Machine-learning estimates, not calculations

formula, theory, remark, work of separation [J/m²]
P4/ncc Sr3SiO5 (110) on top of Fm-3m Rb2Se (111), ML-r2SCAN+rVV10, -, 0.79
Pbcn W2C (010) on top of Cmc21 MoP2 (021), ML-r2SCAN+rVV10, -, 3.41
P63/mcm Mn5Ge3 (10-10) on top of C2/c Nb2O5 (100), ML-r2SCAN+rVV10, this method failed a lab check: work of separation, 1.03
Pm-3m YB6 (111) on top of R-3m MgAl2Se4 (0001), ML-r2SCAN+rVV10, this method failed a lab check: work of separation, 0.31